Output of a DFT surrogate for known or invented materials (not first-principles results).

Task: estimate the ML-r2SCAN+U result for a neutral vacant oxygen site in MgV4O10 in Pmm2 (O-rich limit).
Answer: defect formation energy 2.29 eV

Task: estimate the ML-r2SCAN+rVV10 result for a neutral Mn vacancy in Nb2MoMn in Pmma (Mn-rich).
Answer: defect formation energy 2.27 eV

Q: What does ML-r²SCAN give for a neutral vacant osmium site in Co3Tc2NiB8Os2 in P-6m2 (Os-rich limit)?
A: The defect formation energy is 2.17 eV.

Task: estimate the ML-r²SCAN result for a neutral vacant niobium site in Y3NbMg3Sn2 in P-62m (Nb-rich limit).
Answer: defect formation energy 0.95 eV

Task: estimate the ML-r2SCAN+rVV10 result for a neutral vacant bismuth site in Ti3NiBi5 in P63/mcm (Bi-rich limit).
Answer: defect formation energy 1.04 eV

Task: estimate the ML-r²SCAN result for a neutral vacant tin site in Ga2Ir5SiSn2 in P4/mmm (Sn-rich limit).
Answer: defect formation energy 0.61 eV

Q: What does ML-r²SCAN give for a neutral vacant platinum site in Ru5Pt4 in I4/mmm (Pt-rich limit)?
A: The defect formation energy is 1.67 eV.

Q: What does ML-r2SCAN+rVV10 give for a neutral P vacancy in Na8GeP4 in Fd-3m (P-rich)?
A: The defect formation energy is 1.98 eV.

Task: estimate the ML-r²SCAN result for a neutral Ca vacancy in CaCuAl in Pnma (Ca-rich).
Answer: defect formation energy 2.04 eV

Task: estimate the ML-r²SCAN result for a neutral vacant tantalum site in Ta5VMo4 in P4/mmm (Ta-rich limit).
Answer: defect formation energy 3.61 eV

Q: What does ML-r2SCAN+rVV10 give for a neutral vacant selenium site in BaAcLiSe3 in Pnma (Se-rich limit)?
A: The defect formation energy is 4.66 eV.

Q: What does ML-r²SCAN give for a neutral vacant tellurium site in K6MnTe4 in P63mc (Te-rich limit)?
A: The defect formation energy is 4.08 eV.

Q: What does ML-r²SCAN give for a neutral vacant oxygen site in Ag2W2O7 in P-1 (O-rich limit)?
A: The defect formation energy is 3.86 eV.

Q: What does ML-r²SCAN give for a neutral vacant sulfur site in stannite CuZn2GaS4 (S-rich limit)?
A: The defect formation energy is 3.45 eV.

Task: estimate the ML-r2SCAN+rVV10 result for a neutral vacant nitrogen site in Ba8P3NCl4 in R-3m (N-rich limit).
Answer: defect formation energy 2.50 eV

Q: What does ML-r²SCAN give for a neutral S vacancy in Ag2ZnSnS4 in I-42m (S-rich)?
A: The defect formation energy is 1.62 eV.

Task: estimate the ML-r²SCAN result for a neutral vacant sulfur site in Mg2HgZnS4 in I-42m (S-rich limit).
Answer: defect formation energy 2.63 eV

Q: What does ML-r²SCAN give for a neutral O vacancy in TaO2 in I41/a (O-rich)?
A: The defect formation energy is 6.20 eV.

Task: estimate the ML-r²SCAN result for a neutral vacant copper site in Pb2BiCu3O7 in Pmmm (Cu-rich limit).
Answer: defect formation energy 1.14 eV

Task: estimate the ML-r²SCAN result for a neutral vacant antimony site in NaSb3O8 in P21/c (Sb-rich limit).
Answer: defect formation energy 10.64 eV

Q: What does ML-r²SCAN give for a neutral vacant lanthanum site in La3Mo2N6 in I4/mmm (La-rich limit)?
A: The defect formation energy is 4.67 eV.

Q: What does ML-r²SCAN give for a neutral vacant praseodymium site in Cs6PrTaOs2O14 in P41 (Pr-rich limit)?
A: The defect formation energy is 8.28 eV.

Task: estimate the ML-r²SCAN result for a neutral Co vacancy in MnCo in P4/mmm (Co-rich).
Answer: defect formation energy 2.13 eV

Q: What does ML-r2SCAN+rVV10 give for a neutral vacant antimony site in ScBi3Sb4O12 in Pnma (Sb-rich limit)?
A: The defect formation energy is 4.17 eV.

Task: estimate the ML-r²SCAN result for a neutral vacant lanthanum site in La2O3 in Ia-3 (La-rich limit).
Answer: defect formation energy 12.80 eV

Task: estimate the ML-r²SCAN result for a neutral vacant silver site in KAg2NbSe4 in Pm-3 (Ag-rich limit).
Answer: defect formation energy 0.87 eV

Task: estimate the ML-r²SCAN result for a neutral vacant carbon site in ZrTi3C4 in R-3m (C-rich limit).
Answer: defect formation energy 0.50 eV

Q: What does ML-r²SCAN give for a neutral Zn vacancy in YAu3Zn9 in P4212 (Zn-rich)?
A: The defect formation energy is 0.61 eV.

Q: What does ML-r²SCAN give for a neutral vacant silicon site in Ni5PtSi2 in P-4m2 (Si-rich limit)?
A: The defect formation energy is 2.68 eV.

Q: What does ML-r²SCAN give for a neutral vacant barium site in Ba2ScRuO6 in Fm-3m (Ba-rich limit)?
A: The defect formation energy is 8.44 eV.

Task: estimate the ML-r²SCAN result for a neutral vacant nitrogen site in ZrTiGeN4 in C2/c (N-rich limit).
Answer: defect formation energy 1.09 eV

Q: What does ML-r2SCAN+rVV10 give for a neutral Y vacancy in SrY2Po4 in Pnma (Y-rich)?
A: The defect formation energy is 5.63 eV.